Estimates from a network trained on simulations for known or invented materials:

ML-r²SCAN predicts that a neutral barium vacancy (V_Ba) in hexagonal BaFeGe (P63/mmc) (Ba-rich limit) has an unrelaxed defect formation energy of 2.87 eV. ML-r²SCAN predicts that a neutral Hf vacancy in Ca2Hf3S8 (Pbam) (Hf-rich) has an unrelaxed defect formation energy of 9.9 eV. ML-r²SCAN predicts that a neutral niobium vacancy (V_Nb) in orthorhombic NbO(PO4) (Cmc21) (Nb-rich limit) has an unrelaxed defect formation energy of 19.7 eV. ML-r²SCAN predicts that a neutral Mn vacancy in MnCo7Ni (P-6m2) (Mn-rich) has an unrelaxed defect formation energy of 1.94 eV. ML-r²SCAN gives a neutral zinc vacancy (V_Zn) in rhombohedral Ga6Zn7 (R-3m) (Zn-rich limit) an unrelaxed defect formation energy of 0.486 eV. ML-r²SCAN predicts that a neutral germanium vacancy (V_Ge) in tetragonal InRu2Ge2 (I4/mmm) (Ge-rich limit) has an unrelaxed defect formation energy of 2.77 eV. ML-r²SCAN gives a neutral Nd vacancy in SrNdGaO4 (P21/c) (Nd-rich) an unrelaxed defect formation energy of 15.3 eV. ML-r2SCAN+rVV10 gives a neutral oxygen vacancy (V_O) in monoclinic Mo2OS3 (P2/c) (O-rich limit) an unrelaxed defect formation energy of 4.43 eV. ML-r²SCAN gives a neutral platinum vacancy (V_Pt) in tetragonal BaPtMgSn2 (P4/nmm) (Pt-rich limit) an unrelaxed defect formation energy of 2.34 eV. ML-r²SCAN predicts that a neutral oxygen vacancy (V_O) in tetragonal Sr2TiGe2O8 (P4bm) (O-rich limit) has an unrelaxed defect formation energy of 4.31 eV. ML-r²SCAN gives a neutral phosphorus vacancy (V_P) in hexagonal Zr2Cr12P7 (P-6) (P-rich limit) an unrelaxed defect formation energy of 3.55 eV. ML-r²SCAN predicts that a neutral Pt vacancy in Pt3Te2 (Cmcm) (Pt-rich) has an unrelaxed defect formation energy of 0.60 eV. ML-r²SCAN predicts that a neutral W vacancy in WGa3 (Immm) (W-rich) has an unrelaxed defect formation energy of 1.07 eV. ML-r2SCAN+rVV10 predicts that a neutral Te vacancy in AgCd2AlTe4 (I-42m) (Te-rich) has an unrelaxed defect formation energy of 3.96 eV. ML-r²SCAN predicts that a neutral yttrium vacancy (V_Y) in hexagonal Y5Cr3 (P63/mcm) (Y-rich limit) has an unrelaxed defect formation energy of 2.15 eV. ML-r²SCAN gives a neutral silver vacancy (V_Ag) in triclinic AgInMo2O8 (P-1) (Ag-rich limit) an unrelaxed defect formation energy of 1.35 eV.